Machine-learning estimates, not calculations

Task: estimate the ML-predicted HSE06 result for a nearest-neighbor pair of a Na_i interstitial and C substituting for Al in alpha-Al2O3 (remark: shallow levels aren't counted).
Answer: transition level below conduction band (-2/-3) 1.27 eV

Q: What does ML-estimated HSE06 give for Be on Hf's site next to Mg on Hf's site in monoclinic HfO2 (remark: shallow levels aren't counted)?
A: The energy of the 0/-1 transition below the conduction band bottom is 4.25 eV.